Predictions of a model fitted to DFT for possibly hypothetical materials (not first-principles results).

At the ML-GGA-PBEsol level, Mn2Co intermetallic (Cmmm, #65) shows an intrinsic resistivity at 300 K of 30.1 μΩ cm.

At the ML-GGA-PBEsol level, CaCuAl3 intermetallic (I4mm, #107) shows an intrinsic resistivity at 300 K of 8.4 μΩ cm.